Estimates for ideal, clean interfaces

[estimated r2SCAN+rVV10] P63/mmc WS2(0001) on Pm-3m BaSnO3(110): work of separation = 0.38 J/m²
[estimated r2SCAN+rVV10] P42/mnm MgF2(101) on P63/mmc LiO(0001): work of separation = 0.38 J/m²
[estimated r2SCAN+rVV10] Pnma PdGe (111)/Cmmm Nb5B6 (010) interface: work of separation = 3.58 J/m²
[estimated r2SCAN+rVV10] I4/mcm Hf2Ge (112)/Pm-3m HoTl (110) interface: work of separation = 2.71 J/m²